Machine-learning estimates, not calculations

compound, symmetry, case, method, remark, result
wurtzite ZnO, -, nearest-neighbor pair of Ta on the Zn site and Ga replacing a Zn atom, surrogate HSE06, -, binding energy for E_F pinned at mid-gap -1.26 eV
α-Al2O3, -, substitutional lithium on the aluminum sublattice beside germanium substituting for aluminum, surrogate HSE06, -, binding energy (positive if they attract) (between neutral defects) 5.53 eV
α-quartz SiO2, -, nearest-neighbour configuration of a single Si vacancy and one Cu atom in an interstitial position, surrogate HSE06, -, binding energy (positive if they attract) (Fermi level at the valence band's top) 1.34 eV
silicon, -, Fe_i-Mn_i complex, estimated HSE06, shallow levels aren't counted, transition level above valence band (+1/0) 1.02 eV
HfZrO4, Pc, "nearest-neighbor pair of a Li interstitial and Y at a Zr site, an ordered alloy", ML-estimated HSE06, -, reaction energy gain for Y_Zr(-1) + Li_i(-1) → Y_Zr–Li_i(-2) 0.07 eV
ceria (CeO2), -, Hf substituting for Ce with one Mn atom in an interstitial position as its nearest neighbour, ML-HSE06, shallow levels aren't counted, transition level above valence band (+5/+4) 0.98 eV
polar orthorhombic HfO2, -, nearest-neighbour pair of Sr occupying one Hf site and the Ba_Hf substitutional defect, ML-estimated HSE06, shallow levels aren't counted, position of the 0/-2 level above the VBM 1.45 eV
BAs, -, "interstitially diffusing Ge, q = 0, zinc-blende", estimated r2SCAN, -, rate-limiting migration barrier 1.48 eV
C, -, "interstitial Ti atom with charge +2, diamond-cubic", ML-HSE06, -, activation energy for migration 2.1 eV
monoclinic ZrO2, -, vacancy of Zr next to a vacancy of Zr, surrogate HSE06, -, binding energy (positive if they attract) (Fermi level at mid-gap) -1.11 eV
WSe2, P63/mmc, "+1 state of B interstitial, bulk 2H", ML-predicted r2SCAN, -, migration enthalpy 1.04 eV
2H-MoS2, P63/mmc, hafnium substituting for molybdenum paired with substitutional magnesium on the molybdenum sublattice, ML-predicted HSE06, shallow levels aren't counted, energy of the -2/-3 transition above the valence band top 1.29 eV
rutile TiO2, -, Ga on O's site next to P on Ti's site, estimated HSE06, shallow levels aren't counted, +4/+2 charge-state transition energy above the VBM 2.25 eV
ZrSiO4, I41/amd, "extra, interstitial C atom beside S substituting for O", surrogate HSE06, shallow levels aren't counted, 0/-1 level below the conduction band minimum 1.84 eV
wurtzite AlN, -, silicon substituting for nitrogen next to zirconium in place of one aluminum atom, surrogate HSE06, shallow levels aren't counted, +2/+1 charge-state transition energy above the VBM 1.55 eV
4H-SiC, -, interstitial Be immediately neighbouring substitutional N on the Si site, estimated HSE06, shallow levels aren't counted, +2/+1 level relative to the VBM 0.76 eV
MgO, Fm-3m, first-neighbour pair formed by one N atom in place of a host O atom and the Cl_O substitutional defect, surrogate HSE06, -, binding energy (positive if they attract) (Fermi level at the valence band's top) -0.69 eV
CdTe, F-43m, "vacancy-mediated Mn diffusion, zinc-blende, on Cd's site, paired with a vacancy of Cd, charge +1", ML-estimated HSE06, -, migration barrier 1.57 eV
Si3N4, -, "Pd atom at an interstitial site carrying total charge +1, β-phase", estimated r2SCAN, -, diffusion barrier 0.22 eV
diamond-cubic Ge, -, complex of Ga at a site normally held by Ge and the Cl_Ge substitutional defect at nearest-neighbour separation, ML-predicted HSE06, -, binding energy of the neutral pair 1.58 eV
bixbyite In2O3, Ia-3, C_O-O_i complex, ML-estimated HSE06, -, pair binding energy (C_O(+4) + O_i(0) → C_O–O_i(+4)) 3.01 eV
bixbyite Sc2O3, -, "Cd on the Sc site paired with a Sc vacancy, q = -4", ML-predicted HSE06, -, migration barrier 2.36 eV
fluorite CaF2, -, P_F-W_Ca pair, surrogate HSE06, -, energy released by the reaction P_F(0) + W_Ca(+2) → P_F–W_Ca(+2) 1.74 eV
wurtzite GaN, P63mc, Zn_Ga substitution next to interstitial Cl, ML-predicted HSE06, shallow levels aren't counted, position of the 0/-1 level above the VBM 2.94 eV